Estimated by a model fitted to DFT

With ML-r2SCAN+rVV10, we obtain for the CuAu (101)/BeO (112̄0) interface (remark: this method failed a lab check: a work of adhesion's change between two substrates) a work of separation of 0.65 J/m². Calculations on the Ti (0001)/LiZn (100) interface with ML-r2SCAN+rVV10 yield a work of separation of 2.48 J/m². With ML-r2SCAN+rVV10, we obtain for the K (110)/B-ended NbB₂ (0001) interface (remark: this method has passed no lab check, and failed one on pairs that react) a work of separation of 1.54 J/m². Calculations on the LaSeF (101̄0)/YSF (101̄0) interface with ML-r2SCAN+rVV10 yield a work of separation of 0.71 J/m².